According to ML-r2SCAN shifted to the HSE06 gap, Ca6N18Si8Te3 (space group #1) has a long-wavelength refractive index of 2.29.

According to ML-r2SCAN shifted to the HSE06 gap, Fr2NaInF6 (space group Fm-3m) has a long-wavelength refractive index of 1.537.

At the ML-r2SCAN+rVV10 shifted to the HSE06 gap level, NH4Ni(HCO2)3 (space group #2) shows a long-wavelength refractive index of 1.63.

According to ML-r2SCAN shifted to the HSE06 gap, HfO12Te3Tl2 (space group #166) has a long-wavelength refractive index of 1.95.

At the ML-r2SCAN shifted to the HSE06 gap level, MnO6Si2Zn (space group #14) shows a long-wavelength refractive index of 1.71.

According to ML-r2SCAN shifted to the HSE06 gap, AlH2O10P3 (space group #14) has a long-wavelength refractive index of 1.533.

At the ML-r2SCAN+rVV10 shifted to the HSE06 gap level, B12H32Er2O22 (space group P-1) shows a long-wavelength refractive index of 1.548.

At the ML-r2SCAN+rVV10 shifted to the HSE06 gap level, C26H30O19 (space group #5) shows a long-wavelength refractive index of 1.68.